Output of a DFT surrogate for known or invented materials (not calculations)

Q: What does ML-r²SCAN+rVV10 with HSE06 band edges give for orthorhombic silver metagermanate (011) contacted by fcc gold(111) (remark: this method failed a lab check)?
A: The n-type SBH is 0.35 eV.

Task: estimate the ML-r²SCAN+rVV10 with HSE06 band edges result for hexagonal indium monotelluride (0001) contacted by hexagonal BaAg₅(11-21) (remark: this method failed a lab check).
Answer: n-type SBH 0.00 eV

Task: estimate the ML-r²SCAN+rVV10 with HSE06 band edges result for P21/c MoO2(10-1) on R-3m KNdTe2(10-14) (remark: this method failed a lab check; 4f levels left out).
Answer: n-type SBH 1.47 eV

Q: What does ML-r²SCAN+rVV10 with HSE06 band edges give for Fm-3m TiN(100) on P-43m Cu3NbS4(110) (remark: this method failed a lab check)?
A: The n-type SBH is 0.69 eV.

Q: What does ML-r²SCAN+rVV10 with HSE06 band edges give for P-62m TaN(10-11) on P-43n Ag3PO4(100) (remark: this method failed a lab check)?
A: The n-type SBH is 0.21 eV.

Q: What does ML-r²SCAN+rVV10 with HSE06 band edges give for P63/mmc Nd(0001) on F-43m AlP(110) (remark: this method failed a lab check; 4f levels left out)?
A: The n-type SBH is 0.57 eV.

Q: What does ML-r²SCAN+rVV10 with HSE06 band edges give for Pm-3n Nb3Te(110) on Cc Cu2SiS3(010) (remark: this method failed a lab check)?
A: The n-type SBH is 1.38 eV.

Task: estimate the ML-r²SCAN+rVV10 with HSE06 band edges result for cubic cesium hexachloroplumbate(IV) (111) contacted by hexagonal tungsten carbide (10-10) (remark: this method failed a lab check).
Answer: n-type SBH 0.35 eV

Q: What does ML-r²SCAN+rVV10 with HSE06 band edges give for P-3m1 PtSe2(0001) on R-3 CaSnO3(01-12) (remark: this method failed a lab check)?
A: The n-type SBH is 2.50 eV.

Q: What does ML-r²SCAN+rVV10 with HSE06 band edges give for cubic antiperovskite Ca₃PN(110) contacted by cubic PtSn₂(110) (remark: this method failed a lab check)?
A: The n-type SBH is 1.48 eV.

Task: estimate the ML-r²SCAN+rVV10 with HSE06 band edges result for palmierite-type barium orthovanadate (0001) contacted by fcc platinum(111) (remark: this method failed a lab check).
Answer: n-type SBH 3.04 eV

Task: estimate the ML-r²SCAN+rVV10 with HSE06 band edges result for P6422 TaSi2(10-10) on R-3c AlF3(11-20) (remark: this method failed a lab check).
Answer: n-type SBH 2.51 eV

Q: What does ML-r²SCAN+rVV10 with HSE06 band edges give for orthorhombic barium metasilicate (001) contacted by cubic calcium(111) (remark: this method failed a lab check)?
A: The n-type SBH is 0.74 eV.

Task: estimate the ML-r²SCAN+rVV10 with HSE06 band edges result for cubic rubidium oxide (100) contacted by antiperovskite Ti₃InN(100) (remark: this method failed a lab check).
Answer: n-type SBH 2.14 eV

Q: What does ML-r²SCAN+rVV10 with HSE06 band edges give for C2/m Ni3Sn4(100) on P2/c InNbO4(11-1), fit 2 (remark: this method failed a lab check)?
A: The n-type SBH is 1.21 eV.

Task: estimate the ML-r²SCAN+rVV10 with HSE06 band edges result for orthorhombic CsS(011) contacted by rock-salt terbium arsenide (100) (remark: this method failed a lab check; 4f levels left out).
Answer: n-type SBH 1.86 eV